formula	functional	remark	Young's modulus [GPa]
BO1.206N0.196 glass	ML-r2SCAN+rVV10	a learned potential made the glass	46.3
73HfO2-21.2ZrO2-5.8Ta2O5 glass (mol%)	ML-r2SCAN+rVV10	a learned potential made the glass	143